Estimated by a model fitted to DFT

zinc-blende GaAs (#216), C_As–Ti_Ga | surrogate HSE06 | binding energy E_b (isolated defects minus complex) for E_F at midgap 0.37 eV
alpha-quartz SiO2 (P3221), Al on Si's site next to interstitial Li | ML-HSE06 | binding energy E_b (isolated defects minus complex) for Al_Si⁻¹ + Li_i⁺¹ ⇌ (Al_Si–Li_i)⁰ 1.28 eV
ordered Hf0.5Zr0.5O2 (#7), Be_Hf–O_i, ordered mixed crystal | estimated HSE06 (remark: shallow levels aren't counted) | donor level (0/+1) above E_v 0.93 eV
sinoite (Si2N2O), La_Si–V_N | surrogate HSE06 (remark: shallow levels aren't counted) | double acceptor level (-2/-1) above E_v 4.91 eV
C (#227), Al_C–Fe_i | ML-HSE06 (remark: shallow levels aren't counted) | acceptor level (-1/0) below E_c 0.6 eV
alpha-Al2O3 (#167), Ag_Al–Ti_Al | ML-HSE06 (remark: shallow levels aren't counted) | acceptor ionization energy (-1/0) 1.71 eV
tetragonal ZrO2 (#137), titanium interstitial migration, +1 charge state | estimated r2SCAN | migration barrier 2.12 eV
3C-SiC (F-43m), Be on Si's site next to Te on Si's site | ML-estimated HSE06 (remark: shallow levels aren't counted) | donor level (0/+1) above E_v 0.43 eV
diamond-cubic Si (#227), nickel interstitial migration, +1 charge state | ML-HSE06 | migration barrier 0.22 eV
c-In2O3, N_O–Cu_i | ML-estimated HSE06 | binding energy E_b (isolated defects minus complex) for N_O⁻¹ + Cu_i⁺¹ ⇌ (N_O–Cu_i)⁰ 0.99 eV
hexagonal BN, Mg_B–Fe_i | estimated HSE06 | binding energy E_b (isolated defects minus complex) for Mg_B⁰ + Fe_i⁺¹ ⇌ (Mg_B–Fe_i)⁺¹ 2.69 eV
beta-Si3N4 (#176), Mn_Si–Zr_Si | ML-predicted HSE06 (remark: shallow levels aren't counted) | acceptor ionization energy (-1/0) 2.04 eV
wurtzite BeO (#186), diffusion of the Fe_Be-V_Be complex, -1 charge state | estimated r2SCAN | migration barrier 2.16 eV
beta-Ga2O3, V_Ga–O_i | ML-estimated HSE06 | binding energy E_b (isolated defects minus complex) for V_Ga⁻² + O_i⁰ ⇌ (V_Ga–O_i)⁻² 1.55 eV
indium gallium zinc oxide InGaZnO4 (#10), Mg_Ga–Si_In, ordered mixed crystal | ML-estimated HSE06 | binding energy E_b (isolated defects minus complex) for E_F at the VBM 0.32 eV
ordered zinc-blende Si0.5Ge0.5 (#216), cobalt interstitial migration, neutral | ML-predicted HSE06 | migration barrier 0.41 eV
monoclinic HfO2 (P21/c), interstitial Cu next to interstitial Mn | estimated HSE06 (remark: shallow levels aren't counted) | transition level (+5/+6) above E_v 1.17 eV
ZrSiO4 (I41/amd), Al migration by the interstitial mechanism, zircon-type, charge +1 | ML-HSE06 | migration barrier 1.22 eV
α-quartz GeO2 (#152), F_O–Fe_i | ML-HSE06 (remark: shallow levels aren't counted) | double donor level (+1/+2) above E_v 2.37 eV
A-type La2O3, Sc_La–Y_La | ML-HSE06 | binding energy E_b (isolated defects minus complex) for Sc_La⁰ + Y_La⁰ ⇌ (Sc_La–Y_La)⁰ 0.14 eV
zinc-blende InP (F-43m), Li on In's site next to a vacancy of In | surrogate HSE06 (remark: shallow levels aren't counted) | donor level (0/+1) above E_v 0.13 eV
periclase (MgO), In_Mg–H_i | ML-HSE06 (remark: shallow levels aren't counted) | acceptor ionization energy (-1/0) 6.5 eV
TiO2 (P42/mnm), Ta migration by the vacancy mechanism, rutile, on Ti's site, paired with a vacancy of Ti, charge -3 | ML-HSE06 | migration barrier 2.47 eV
wurtzite GaN (#186), Cd_Ga–Zn_Ga | estimated HSE06 (remark: shallow levels aren't counted) | donor ionization energy (0/+1) 3.12 eV